# Predictions of a model fitted to DFT for known or invented materials

[ML-HSE06] triclinic Rb5Na4Li6Y5I30 (No. 2): predicted bandgap energy = 3.9 eV
[ML-r2SCAN+rVV10] a-As–Sb–Te–S (49 at.% As, 18 at.% Sb, 27 at.% Te and 6 at.% S) (remark: a learned potential made the glass): density (d) = 5.3 g/cm^3
[ML-r2SCAN] tetragonal Zr3Pt4Sb4 (No. 121), temperature: 300: average LTC at 300 K excluding isotope scattering, from r2SCAN Boltzmann transport calculations = 9 W/(m·K)
[ML-r2SCAN+rVV10] triclinic TaNbAg2I3Cl3 (No. 2): predicted bandgap energy = 0.7 eV